Values estimated by a neural network for materials that may not exist (not first-principles results):

Calculations on VMnLa2O6 (P21/c) with ML-hybrid DFT (HSE06) yield an estimated band gap of 1.8 eV.
Calculations on the (100) surface of GeI2 (germanium(II) iodide) (Fd-3m) with ML-DFT (r2SCAN) yield a surface energy of 0.1 J/m2.